Q: What does ML-r2SCAN give for the (331) surface of MoCu2Cd [Fm-3m]?
A: The work function is 4.45 eV.

Q: What does ML-r2SCAN+rVV10 give for C10H11Cl4AlB2 [No. 15]?
A: The electron effective mass is 4.8 electron masses.

Task: estimate the ML-PBEsol result for a (130)-oriented surface of NaRh3O6 [No. 63].
Answer: surface energy 0.97 J/m²

Task: estimate the ML-r2SCAN+rVV10 with HSE06 band edges result for the L10 NbIr(110)/cubic GaP(110) contact (remark: this method failed a lab check).
Answer: electron barrier 1.11 eV

Task: estimate the ML-r2SCAN result for Er3Fe2Pd4 [No. 12].
Answer: shear modulus 33.2 GPa

Q: What does ML-r2SCAN give for Ca2Au6Si [No. 225]?
A: The shear modulus is 16.9 GPa.

Q: What does ML-r2SCAN give for Ag2GaAlO4 [No. 82]?
A: The mean lattice thermal conductivity with one isotope of each element at 300 K by the Boltzmann equation in r2SCAN is 1.07 W/(m K).

Task: estimate the ML-DD-RSH-CAM result for an In dopant on a Cd site in ordered Hg0.5Cd0.5Te [No. 115] (remark: further charges may be stable).
Answer: transition level above valence band (+1/0) 0.93 eV

Q: What does ML-r2SCAN+rVV10 give for cubic LiBr(100)/orthorhombic Mg2SiO4(010) (remark: this method failed a lab check)?
A: The work of separation is 0.89 J/m².

Q: What does ML-PBEsol give for Th2CI3 [C2/m]?
A: The formation energy is -0.97 eV per atom.

Q: What does ML-HSE06 give for TiZrN2IBr [No. 2]?
A: The predicted band gap is 1.61 eV.

Q: What does ML-r2SCAN+rVV10 give for SrCaSb [I4/mmm]?
A: The predicted band gap is 0.18 eV.

Q: What does ML-HSE06 give for Sr2MgTeO6 [No. 12]?
A: The static dielectric constant is 15.1.

Task: estimate the ML-r2SCAN+rVV10 with HSE06 band edges result for orthorhombic Y3GaO6(110) on hexagonal InN(11-20).
Answer: valence offset (film less substrate) -1.42 eV

Q: What does ML-r2SCAN give for amorphous Ni66Ba29B5 (remark: a learned potential made the glass; the modulus is about 15% above a fully relaxed glass's)?
A: The Young's modulus is 36.4 GPa.

Task: estimate the ML-r2SCAN+rVV10 result for cubic NbN(100)/tetragonal MoO2(100) (remark: this method failed a lab check).
Answer: work of separation 1.98 J/m²